Estimates, from a fitted model

# ML-estimated average atomic volume [Å³]; ML-estimated shear modulus [GPa]; ML-estimated formation enthalpy [eV/atom]
C6CoK2N6Zn: 17.03, 16, -0.14
Sr4AgS6Au (Cmcm): 24.1, 25, -1.62
Al2BaS4: 25.1, 21, -1.81
V2TlP3O12: 13.03, 41, -2.40
Hg6Sb4.9As0.1F7: 21.1, 13, -1.18
TlGe2AgO6: 13.22, 35, -1.35
BaCe2Se4: 28.5, 28, -2.28
BaMg0.6Pd1.4Ge2: 21.9, 34, -0.71